Output of a DFT surrogate for known or invented materials (not simulated directly)

Crystal  Space group  Case  Method  Isotropic part of the surface stress tensor (positive for tension) [N/m]
AlCTa3  Cmcm, No. 63  (010) surface  ML-r2SCAN meta-GGA  2.35
ZnAlErSe4  I-4  (100) surface  ML-r2SCAN+rVV10  0.34
BaCuHf4O10  P4/ncc  (001) surface  ML-r2SCAN meta-GGA  0.97
B3LaPd  Cmcm, No. 63  (010) surface  ML-r2SCAN meta-GGA  2.00
NbPdZn2  Cmcm, No. 63  (001) surface  ML-r2SCAN meta-GGA  1.91
anti-ThCr2Si2-type BiLa2O2  -  (101) surface  ML-r2SCAN meta-GGA  0.43
MnF3  C2/c  (100) surface  ML-r2SCAN+U  0.32
HgIn4Se3  Pmn21, No. 31  (010) surface  ML-r2SCAN+rVV10  0.23
RhBiS  Pca21  (100) surface  ML-r2SCAN meta-GGA  -0.18
BiS6Tb3  Pnnm, No. 58  (010) surface  ML-r2SCAN meta-GGA  0.03
BaMgSi  Pnma, No. 62  (100) surface  ML-r2SCAN meta-GGA  0.98
P4Ru  C2/c, No. 15  (010) surface  ML-r2SCAN meta-GGA  0.94
Ti3P-type GeTa3  -  (100) surface  ML-r2SCAN meta-GGA  1.47
Ga2PSr8  C2/m, No. 12  (100) surface  ML-r2SCAN+rVV10  0.44
At14CdCl4N2Nb4  P21/c, No. 14  (010) surface  ML-r2SCAN+rVV10  0.01
NbPt2Zn  P4/mmm  (100) surface  ML-r2SCAN meta-GGA  2.08
BaNiY  Pnma, No. 62  (010) surface  ML-r2SCAN meta-GGA  0.44
O8P2SrZr  C2/c, No. 15  (20-1) surface  ML-r2SCAN meta-GGA  0.89
La2NiO6Sn  P-1, No. 2  (001) surface  ML-r2SCAN+U  0.85
ordered Sn0.5Ge0.5Sb0.5P0.5  P4mm, No. 99  (001) surface  ML-r2SCAN+rVV10  0.78
AlAgO2  P63/mmc  (10-11) surface  ML-r2SCAN meta-GGA  0.29
BaIr2  Fd-3m, No. 227  (111) surface  ML-r2SCAN meta-GGA  2.56
AgCr8CsO16  Pmma, No. 51  (001) surface  ML-r2SCAN meta-GGA  0.29
CoFeHf6N4Zr6  P4mm, No. 99  (210) surface  ML-r2SCAN meta-GGA  1.91
Fe2V  P63/mmc, No. 194  (10-11) surface  ML-r2SCAN meta-GGA  1.58
CaAl2O4  Pnma  (001) surface  ML-r2SCAN meta-GGA  1.72
ordered Cd0.2Zn0.8Se0.8S0.2  Imm2, No. 44  (010) surface  ML-r2SCAN meta-GGA  0.24
YbCuGa  P63/mmc  (10-10) surface  ML-r2SCAN meta-GGA  0.39
CdGeNa2S4  I-42m, No. 121  (001) surface  ML-r2SCAN meta-GGA  0.07
C4NTi5  R-3m, No. 166  (0001) surface  ML-r2SCAN meta-GGA  -2.69
CaH2O2  P-3m1, No. 164  (0001) surface  ML-r2SCAN+U+rVV10  0.15
PtRh6Ru2  C2/m, No. 12  (201) surface  ML-r2SCAN meta-GGA  3.01